Estimates, from a fitted model

# ML-estimated lattice thermal conductivity [W/(m K)]; ML-estimated energy of formation [eV per atom]; ML-estimated Debye characteristic temperature [K]
Ba0.92Fe3.8Os0.2As12.04 = 3.72 -0.35 393
La2Sb7Os12 (P-6) = 3.24 -0.10 269
NdSnTe3 (R-3) = 0.86 -1.0 173
AlAsCu2 = 2.89 -0.22 282
Bi2FeTe = 1.33 -0.09 132
Yb0.564Ba0.376Fe4Sb12.07 = 1.28 -0.20 285
La0.267Pr0.623Fe4Sb12.02 = 1.23 -0.22 302
VMo2Sb4 (C2/m) = 3.27 -0.16 283
LiEu7Zn3Sb7 = 0.65 -1.0 202
Sr(BeSb)2 = 7.3 -0.46 297
Ba3InSb3 = 0.74 -1.0 173
Ba3NaHoS5 = 1.69 -2.3 252
MgAs2Sn (I-42d) = 8.6 -0.37 265
AlP2Au2 = 2.39 -0.29 238
SiSbS3 = 2.00 -0.55 226
Ca5As6In2 = 1.46 -1.0 272
Nd0.833In0.017Fe4Sb12 = 1.21 -0.20 302
Sr3V2As (P-62m) = 3.56 -0.37 199
ZrAgGe = 4.97 -0.56 349
La3Zn9Ni2Sb6O13 = 2.34 -1.7 287
LiP2 = 3.59 -0.48 438
ZrIrSe3 = 4.90 -1.0 223
ZrPdO (F-43m) = 7.4 -2.0 332
CuIn0.92Al0.08Te2 = 3.92 -0.34 196
MnV4S8 = 4.91 -1.1 356
Sb2PtSe = 2.62 -0.45 220
MgGeAu = 3.34 -0.34 248
FeCoSi6 = 9.4 -0.26 640
CeCoSb2 = 3.45 -0.74 258
CrNiBi2 (R3m) = 2.43 -0.02 164
Ti0.8Gd0.0137Zr0.2603Al0.926 = 11.7 -0.43 470
Ba5In2Bi6 = 0.63 -0.9 135